Neither calculated nor measured, every value below is a machine-learned model's estimate of what the named method would find. Some random noise has been added.

For reference, the estimated HSE pair binding energy for neutral pair from neutral constituents (positive if bound) for the N(O)–Re(Hf) center in o-HfO2 (Pca2_1) is 2.45 eV.
Note on the In(Si)-S(N) associate in β-Si3N4 (#176): binding energy Eb for neutral pair from neutral constituents (energy cost of separating the pair) with estimated HSE is 5.2 eV.
According to estimated HSE, the pairing energy (isolated defects minus complex) for neutral pair from neutral constituents for the S–Pd complex (S$_\text{O}$–Pd$_\text{i}$) in A-La$_2$O$_3$ equals about 0.46 eV.
The estimated HSE value of the binding energy (positive if they attract) (between neutral defects) for the Li$_{\mathrm{Si}}$–Fe$_{\mathrm{i}}$ center in Si$_{2}$N$_{2}$O (Cmc2$_{1}$, orthorhombic) is about 6.58 eV.
Modelling a complex of a tellurium dopant on an oxygen site and interstitial copper in sinoite (Si2N2O) with estimated HSE, one finds that the E_b (neutral pair from neutral constituents, positive means attraction) is -0.3 eV.
Evaluating the pairing energy for neutral pair from neutral constituents (energy cost of separating the pair) for Co incorporated on the Mg sublattice complexed with Ti incorporated on the Mg sublattice (Co$_\text{Mg}$–Ti$_\text{Mg}$) in rocksalt MgO with estimated HSE gives 2.39 eV.
Entry for a H substitutional on O next to an interstitial Au atom in cuprite (dicopper oxide): estimated HSE E$_{bind}$ (positive if bound) for neutral pair from neutral constituents = 1.7 eV.
At the estimated HSE level, the binding energy for neutral defects (positive = bound) for a nearest-neighbor Al_Si–Ti_Si pair in hafnium(IV) silicate (HfSiO4) (I41/amd) is 1.1 eV.
